Properties predicted by machine learning (not calculations)

With ML-r2SCAN+U, we obtain for K2Rb2MgW4O15 (P-1) (remark: without LO-TO splitting) a highest phonon wavenumber at q = 0 (without LO–TO splitting) of 979 cm⁻¹. Calculations on KMgAs (P4/nmm) with ML-r2SCAN+rVV10 (remark: without LO-TO splitting) yield a highest phonon wavenumber at q = 0 (without LO–TO splitting) of 301 cm⁻¹. Calculations on Pr3SnTe3O10 (P-4, #81) with ML-r2SCAN+rVV10 (remark: without LO-TO splitting) yield a highest phonon wavenumber at q = 0 (without LO–TO splitting) of 698 cm⁻¹. Calculations on CuPBr2 (R-3m, #166) with ML-HSEsol (remark: without LO-TO splitting) yield a highest phonon wavenumber at q = 0 (without LO–TO splitting) of 471 cm⁻¹. With ML-DFT-r2SCAN, we obtain for BaCdAg2B6O12 (P1) (remark: without LO-TO splitting) a highest phonon wavenumber at q = 0 (without LO–TO splitting) of 1488 cm⁻¹. With ML-r2SCAN+rVV10, we obtain for LiAlSe2 (lithium aluminum selenide) (P-4m2, #115) (remark: without LO-TO splitting) a highest phonon wavenumber at q = 0 (without LO–TO splitting) of 424 cm⁻¹. Calculations on Sc3SbB (Pm-3m, #221) with ML-DFT-r2SCAN (remark: without LO-TO splitting) yield a highest phonon wavenumber at q = 0 (without LO–TO splitting) of 508 cm⁻¹. With ML-DFT-r2SCAN, we obtain for Sr3SeO6 (Cc, #9) (remark: without LO-TO splitting) a highest phonon wavenumber at q = 0 (without LO–TO splitting) of 740 cm⁻¹. Calculations on LiInP2O7 (lithium indium diphosphate) (P2_1, #4) with ML-DFT-HSE06 (remark: without LO-TO splitting) yield a highest phonon wavenumber at q = 0 (without LO–TO splitting) of 1238 cm⁻¹. Calculations on Be3ZnCd2Hg6S12 (P3m1, #156) with ML-r2SCAN+rVV10 (remark: without LO-TO splitting) yield a highest phonon wavenumber at q = 0 (without LO–TO splitting) of 551 cm⁻¹. With ML-DFT-r2SCAN, we obtain for NiPd4Cu5 (P4/mmm, #123) (remark: without LO-TO splitting) a highest phonon wavenumber at q = 0 (without LO–TO splitting) of 259 cm⁻¹. With ML-DFT-r2SCAN, we obtain for Rb5DyO4 (Pbca, #61) (remark: without LO-TO splitting) a highest phonon wavenumber at q = 0 (without LO–TO splitting) of 537 cm⁻¹. With ML-r2SCAN+U+rVV10, we obtain for Cs3Tl3CoW2Cl16 (P63/mmc) (remark: without LO-TO splitting) a highest phonon wavenumber at q = 0 (without LO–TO splitting) of 343 cm⁻¹. Calculations on Zn2SnGeP4 (I-4, #82) with ML-r2SCANh (remark: without LO-TO splitting) yield a highest phonon wavenumber at q = 0 (without LO–TO splitting) of 386 cm⁻¹. With ML-r2SCAN0, we obtain for CaB2O4 (calcium metaborate) (Pccn, #56) (remark: without LO-TO splitting) a highest phonon wavenumber at q = 0 (without LO–TO splitting) of 1464 cm⁻¹. With ML-r2SCANh, we obtain for KVWO6 (Pnma, #62) (remark: without LO-TO splitting) a highest phonon wavenumber at q = 0 (without LO–TO splitting) of 1052 cm⁻¹. With ML-r2SCAN+U, we obtain for ZnHf2O5 (Cmcm, #63) (remark: without LO-TO splitting) a highest phonon wavenumber at q = 0 (without LO–TO splitting) of 767 cm⁻¹. With ML-DFT-r2SCAN, we obtain for InRhF6 (R-3, #148) (remark: without LO-TO splitting) a highest phonon wavenumber at q = 0 (without LO–TO splitting) of 599 cm⁻¹. Calculations on Lu2Cu(SeO4)2(TeO3)2 (P-1, #2) with ML-DFT-r2SCAN (remark: without LO-TO splitting) yield a highest phonon wavenumber at q = 0 (without LO–TO splitting) of 960 cm⁻¹. Calculations on Sr2ZrTiGe2O10 (C2/c, #15) with ML-r2SCAN+U (remark: without LO-TO splitting) yield a highest phonon wavenumber at q = 0 (without LO–TO splitting) of 861 cm⁻¹. With ML-DFT-r2SCAN, we obtain for BaYMgNbO6 (P1) (remark: without LO-TO splitting) a highest phonon wavenumber at q = 0 (without LO–TO splitting) of 774 cm⁻¹. With ML-DFT-r2SCAN, we obtain for AgCuGaF6 (C2/c, #15) (remark: without LO-TO splitting) a highest phonon wavenumber at q = 0 (without LO–TO splitting) of 537 cm⁻¹. With ML-r2SCAN+rVV10, we obtain for YbCd2H4S2Br6 (Cmc2_1, #36) (remark: without LO-TO splitting) a highest phonon wavenumber at q = 0 (without LO–TO splitting) of 2403 cm⁻¹. Calculations on Ca2Ta2S7 (C2/m, #12) with ML-DFT-HSE06 (remark: without LO-TO splitting) yield a highest phonon wavenumber at q = 0 (without LO–TO splitting) of 472 cm⁻¹.